Values estimated by a neural network for known or invented materials (not first-principles results):

With ML-r²SCAN with HSE06 band edges, we obtain for Sr5Ge3 on diamond(001) (remark: this method failed a lab check) an Ec − EF at the interface of 4.16 eV.
With ML-r²SCAN with HSE06 band edges, we obtain for O-terminated diamond(110) with a NbIr overlayer (remark: this method failed a lab check) an Ec − EF at the interface of 3.43 eV.
With ML-r²SCAN with HSE06 band edges, we obtain for AlN(000-1) with a Mg3La overlayer (remark: this method failed a lab check) an Ec − EF at the interface of 1.69 eV.
Calculations on 4H-SiC(0001) with a Nb5Te4 overlayer with ML-r²SCAN with HSE06 band edges (remark: this method failed a lab check) yield an Ec − EF at the interface of 0.80 eV.
With ML-r²SCAN with HSE06 band edges, we obtain for AlGaN2(0001) with an AuCu overlayer (remark: this method failed a lab check) an Ec − EF at the interface of 1.70 eV.
With ML-r²SCAN with HSE06 band edges, we obtain for V3Ir on 4H-SiC(000-1) (remark: this method failed a lab check) an Ec − EF at the interface of 1.40 eV.
With ML-r²SCAN with HSE06 band edges, we obtain for O-terminated diamond(111) with a ScPd overlayer (remark: this method failed a lab check) an Ec − EF at the interface of 4.02 eV.
Calculations on CdZnTe2(110) with a VP overlayer with ML-r²SCAN with HSE06 band edges (remark: this method failed a lab check) yield an Ec − EF at the interface of 0.67 eV.
With ML-r²SCAN with HSE06 band edges, we obtain for AlGaAs2(001) with an Au3In overlayer (remark: this method failed a lab check) an Ec − EF at the interface of 1.14 eV.
Calculations on Si(111) with a Pd2Ge overlayer, with interfacial Ir with ML-r²SCAN with HSE06 band edges (remark: this method failed a lab check) yield an Ec − EF at the interface of 0.61 eV.
Calculations on TiPt8 on AlGaAs2(110) with ML-r²SCAN with HSE06 band edges (remark: this method failed a lab check) yield an Ec − EF at the interface of 0.89 eV.
With ML-r²SCAN with HSE06 band edges, we obtain for β-Ga2O3(001) with a MoRh3 overlayer (remark: this method failed a lab check) an Ec − EF at the interface of 0.89 eV.